Estimated by a model fitted to DFT

Task: estimate the surrogate HSE06 result for the Ge_Zn substitutional defect adjacent to the Li-on-Zn substitution in wurtzite ZnO [P63mc].
Answer: E_B (neutral) 3.28 eV

Q: What does estimated hybrid DFT (HSE06) give for interstitial F paired with interstitial vanadium in InP?
A: The binding energy (positive if they attract) (F_i(-1) + vanadium_i(+3) → F_i–vanadium_i(+2)) is 1.21 eV.

Task: estimate the ML-estimated HSE06 result for Ga occupying one N site next to the Si_B substitutional defect in cubic BN (remark: shallow levels aren't counted).
Answer: location of ε(+2/+1) above the valence band edge 1.1 eV

Q: What does ML-estimated HSE06 give for an extra F atom between lattice sites paired with the Se-on-F substitution at nearest-neighbour distance in CaF2 [Fm-3m] (remark: shallow levels aren't counted)?
A: The distance of the -1/-2 level below the conduction band is 4.39 eV.

Q: What does ML-predicted r2SCAN give for the Ca_Co–V_Co complex in Co [P63/mmc] (hcp)?
A: The migration barrier is 1.25 eV.

Q: What does estimated HSE06 give for one Si atom in an interstitial position adjacent to the Te_O substitutional defect in α-quartz SiO2 (remark: shallow levels aren't counted)?
A: The transition level below conduction band (+1/0) is 3.07 eV.

Q: What does surrogate DFT (r2SCAN) give for vanadium migration by the interstitial mechanism in GaAs [F-43m] (zinc-blende, charge 0)?
A: The migration barrier is 1.15 eV.

Q: What does ML-predicted HSE06 give for Sc on Si's site next to a vacancy of Si in zinc-blende SiGe (an ordered alloy)?
A: The complex binding energy with E_F at the valence band's top is 0.64 eV.